LaCuS2 in P2_1/c, lanthanum antisite on the copper site, in the growth that favours it most; ML-r2SCAN with HSE06 band edges (remark: further charges may be stable); energy of defect formation with the Fermi level at the gap centre 3.60 eV